Machine-learning estimates, not calculations

film of monoclinic Pt5Se4 (001) on Th3P4-type Th3Sb4 (110) / estimated r²SCAN+rVV10 (remark: this method failed a lab check: work of separation) / work of separation (WoS) 1.8 J m⁻²
film of fcc Cu (110) on orthorhombic Ti9Se2 (010) / estimated r²SCAN+rVV10 / work of separation (WoS) 2.4 J m⁻²
interface between Au (001) and rock salt-structured KCl (110) / estimated r²SCAN+rVV10 (remark: this method failed a lab check: a work of adhesion's change between two substrates) / interfacial cleavage energy 0.5 J m⁻²
Fm-3m Rh(111) on I4/mmm NbPd3(112) / estimated r²SCAN+rVV10 / work of separation (WoS) 5 J m⁻²
Im-3m Fe(100) on I4/mcm Ir3Si(101) / estimated r²SCAN+rVV10 / work of separation (WoS) 4.4 J m⁻²
film of orthorhombic V6Si5 (010) on hexagonal MgTe (10-10) / estimated r²SCAN+rVV10 (remark: this method failed a lab check: work of separation) / work of separation (WoS) 1.3 J m⁻²
film of trigonal Ge2As2Te5 (0001) on hexagonal Sc2O2S (0001) / estimated r²SCAN+rVV10 / work of separation (WoS) 0.3 J m⁻²
film of rutile IrO2 (110) on tetragonal TaMoN (001) / estimated r²SCAN+rVV10 / work of separation (WoS) 3.5 J m⁻²
film of tetragonal SrO2 (001) on chalcopyrite CaGeN2 (001) / estimated r²SCAN+rVV10 / work of separation (WoS) 0.7 J m⁻²
film of fcc Cu (110) on fcc Au (111) / estimated r²SCAN+rVV10 / work of separation (WoS) 3 J m⁻²
film of β-TeO3 (01-12) on monoclinic Te2O5 (001) / estimated r²SCAN+rVV10 / work of separation (WoS) 2.1 J m⁻²
film of tetragonal WB (112) on cubic ZrRh3 (100) / estimated r²SCAN+rVV10 / work of separation (WoS) 4.7 J m⁻²
film of body-centered tetragonal In (101) on tetragonal InGaAs2 (112) [zincblende (110)] / estimated r²SCAN+rVV10 (remark: this method failed a lab check: work of separation) / work of separation (WoS) 0.8 J m⁻²
P63/mmc Hf(0001) on Pm-3m LaPd3(100) / estimated r²SCAN+rVV10 / work of separation (WoS) 4.5 J m⁻²
film of cubic VN (100) on cubic Cu3Au (110) / estimated r²SCAN+rVV10 / work of separation (WoS) 2 J m⁻²
film of cubic KCl (100) on rhombohedral AgScO2 (01-12) / estimated r²SCAN+rVV10 / work of separation (WoS) 0.4 J m⁻²
R-3m Bi4Se3(0001) on I-42d AgAlTe2(101) / estimated r²SCAN+rVV10 (remark: this method failed a lab check: work of separation) / work of separation (WoS) 0.3 J m⁻²
film of orthorhombic SrHfO3 (010) on cubic IrP3 (100) / estimated r²SCAN+rVV10 / work of separation (WoS) 1.3 J m⁻²
P63/mmc Ru(10-11) on Fm-3m Rh(110) / estimated r²SCAN+rVV10 / work of separation (WoS) 4.9 J m⁻²
film of C49 ZrSi2 (010) on monoclinic NdSe2 (100) / estimated r²SCAN+rVV10 (remark: this method failed a lab check: work of separation) / work of separation (WoS) 1.7 J m⁻²
film of bcc W (111) on cubic YMg (100) / estimated r²SCAN+rVV10 / work of separation (WoS) 3.5 J m⁻²
film of rhombohedral Y2C (0001) on orthorhombic RuGa2 (001) / estimated r²SCAN+rVV10 (remark: this method failed a lab check: work of separation) / work of separation (WoS) 3.1 J m⁻²
Fm-3m Rb2Se(110) on F-43m BAs(110) / estimated r²SCAN+rVV10 / work of separation (WoS) 0.6 J m⁻²
film of cubic ScAs (100) on tetragonal MoO2 (100) / estimated r²SCAN+rVV10 / work of separation (WoS) 1.2 J m⁻²